About these data: all values are estimated by a machine-learned model of the named method and are neither calculated nor measured. Some random noise has been added.

Checked the ML-predicted HSE06 E_bind for neutral defects (energy cost of separating the pair) for a complex of a substitutional Sb impurity at the Al site and an interstitial W atom in rhombohedral perovskite LaAlO₃ and got 0.7 eV.
The ML-predicted HSE06 binding energy (positive if they attract) (between neutral defects) for a vacancy of Si next to Au on Si's site in ZrSiO4 (I41/amd) is about 1.5 eV.
For a defect pair of an interstitial Zn atom and a vacant Si site in β-Si3N4 (P6_3/m), we find the ML-predicted HSE06 binding energy (positive if they attract) (between neutral defects) to be 8.93 eV.
In ML-predicted HSE06, the complex binding energy for neutral pair from neutral constituents (positive if bound) associated with the C_O–Se_O complex in rutile TiO2 is 1.0 eV.
